Machine-learning estimates, not calculations

crystal	functional	remark	work of separation [J/m²]
FeRh (110) [Pm3̄m] with a LiZn (111) [Fd3̄m] overlayer	ML-r2SCAN+rVV10	-	2.25
Sb₂Te₃ (0001) [R3̄m] with a Sn (100) [I4₁/amd] overlayer	ML-r2SCAN+rVV10	this method failed a lab check: work of separation	0.39
ErAs (100) [Fm3̄m] with a MoO₂ (010) [P2₁/c] overlayer	ML-r2SCAN+rVV10	-	1.3
PbI₂ (0001) [P6₃mc] [4H polytype] with an Y₂BiO₂ (101) [I4/mmm] overlayer	ML-r2SCAN+rVV10	this method failed a lab check: work of separation	0.57